Calculated results with some random noise added

At the approximate HSE06 level, the nearest-neighbour pair of a vacancy left by a missing Hf atom and Ti at a site normally held by Hf in HfO2 (Pca21) (remark: the host may rearrange around Ti_Hf–v_Hf(-1); Ti_Hf–v_Hf can rearrange into a lower defect) shows a -1/-2 ionization level above the VBM of 1.25 eV. According to approximate HSE06, a complex of an interstitial H atom and N substituting for O at nearest-neighbour separation in cuprite Cu2O has a binding energy (positive if they attract) (between neutral defects) of 2.2 eV. According to approximate HSE06, a V_Zn vacancy beside Li replacing a Zn atom in wurtzite ZnO (P63mc) (remark: Li_Zn–v_Zn(+1) can rearrange into a lower defect) has a ε(+1/0) − E_V of 0.16 eV. According to approximate r2SCAN, the Ni interstitial in the 0 charge state in MoS2 (P63/mmc) (bulk 2H) has a migration energy (within the (0 0 1) plane) of 0.8 eV. At the approximate HSE06 level, a complex of germanium at a gallium site and a gallium vacancy in beta-Ga2O3 (C2/m) (remark: the host may rearrange around Ge_Ga–v_Ga(+1); v_Ga can rearrange into a lower defect) shows a complex binding energy, Ge_Ga(+1) + v_Ga(0) → Ge_Ga–v_Ga(+1) of 0.25 eV. According to approximate HSE06, a nearest-neighbor pair of a H atom at an interstitial site and Ti replacing a Si atom in β-Si3N4 has a stabilization energy of the pair in Ti_Si(0) + H_i(+1) → Ti_Si–H_i(+1) of 0.53 eV. At the approximate HSE06 level, a Ga_Cd substitution paired with a tellurium vacancy in zinc-blende CdTe shows a E(+3/+1) − E_VBM of 0.37 eV. At the approximate r2SCAN level, Ca in interstitial configuration in the +2 charge state in YF3 (Pnma) (orthorhombic) shows a migration barrier (along [0 1 0]) of 0.39 eV. According to approximate HSE06, Al on Sc's site next to N on O's site in cubic Sc2O3 (remark: the host may rearrange around Al_Sc–N_O(+3)) has a transition level for +3/+2 relative to the VBM of 1.57 eV. According to approximate HSE06, a complex of W at a site normally held by Hf and the C_O substitutional defect at nearest-neighbour separation in Hf0.5Zr0.5O2 in hafnia's polar orthorhombic form, with Hf and Zr in alternate (001) planes (remark: some electrons of C_O–W_Hf(-5) may be the host's own; some electrons of W_Hf(-6) may be the host's own; W_Hf(-6) may not be converged; the host may rearrange around W_Hf(-6)) has a complex binding energy with E_F at the conduction band's bottom of -0.6 eV. At the approximate HSE06 level, substitutional titanium on the silicon sublattice paired with interstitial fluorine in 4H-SiC shows a binding energy for Ti_Si(0) + F_i(-1) → Ti_Si–F_i(-1) of 0.92 eV. At the approximate HSE06 level, the Ge-on-Al substitution in the first coordination shell of one Mg atom in place of a host Al atom in α-Al2O3 shows a binding energy evaluated at mid-gap of 0.74 eV. According to approximate HSE06, the nearest-neighbour configuration of W substituting for In and the F-on-O substitution in InGaZnO4 (P2/m) (an ordered alloy) (remark: F_O–W_In(+4) may not be converged; W_In(+3) may not be converged) has a binding energy (attraction positive) for F_O(+1) + W_In(+3) → F_O–W_In(+4) of -0.84 eV. At the approximate r2SCAN level, the -1 state of mobile interstitial H in La2O3 (hexagonal) shows a migration barrier (within the (0 0 1) plane) of 1.61 eV. According to approximate HSE06, an In atom occupying a Ge site next to interstitial F in germanium has a complex binding energy with E_F at the valence band's top of 0.5 eV. According to approximate HSE06, a complex of the H_i defect and a single Zr vacancy at nearest-neighbour separation in zircon, ZrSiO4 (remark: the host may rearrange around v_Zr–H_i(+2); a lower state of v_Zr–H_i(+2) may be missing; the host may rearrange around v_Zr–H_i(+1)) has a +2/+1 ionization level above the VBM of 0.89 eV. According to approximate HSE06, Ga on the As sublattice next to the Sn-on-Ga substitution in zinc-blende GaAs (remark: Ga_As–Sn_Ga(0) can rearrange into a lower defect) has a binding energy for all-neutral constituents of 2.2 eV. According to approximate HSE06, the S_N-V_Ga complex in wurtzite GaN (remark: S_N–v_Ga can rearrange into a lower defect) has a binding energy at E_F = the valence band's top of 1.02 eV. According to approximate HSE06, S on the Si sublattice paired with the Se-on-Si substitution at nearest-neighbour distance in silicon has a Fermi-level-dependent binding energy at the valence band's top of 1.29 eV. At the approximate HSE06 level, migration of interstitial F in WS2 (P63/mmc) (bulk 2H, charge -1) (remark: r2SCAN's barrier changed by -0.12 eV from the smaller supercell to the larger, so it may not be converged in the cell's size) shows a migration barrier (within the (0 0 1) plane) of 1.31 eV. At the approximate HSE06 level, aluminum replacing a zirconium atom paired with strontium in place of one zirconium atom in baddeleyite (ZrO2) (remark: the host may rearrange around Al_Zr–Sr_Zr(-1)) shows a transition level above valence band (-1/-3) of 2.03 eV. At the approximate HSE06 level, Sn substituting for In in the first coordination shell of Mo substituting for In in bixbyite In2O3 shows a binding energy (positive if they attract) (Mo_In(+3) + Sn_In(+1) → Mo_In–Sn_In(+4)) of -1.17 eV. According to approximate HSE06, interstitial F as a nearest neighbour of the Ge_Si substitutional defect in low quartz (SiO2) (remark: Ge_Si–F_i can rearrange into a lower defect) has a transition level above valence band (0/-1) of 2.02 eV. At the approximate HSE06 level, the first-neighbour pair formed by Na at a site normally held by Mg and Na on the Mg sublattice in rock-salt MgO shows a binding energy of the neutral pair of 0.82 eV.